Machine-learning estimates, not calculations

Within ML-estimated r²SCAN+rVV10, an yttrium diboride (101̄0) [P6/mmm]/palladium monosilicide (101) [Pnma] stack is found to have a work of separation per unit area of 3.2 J m-2.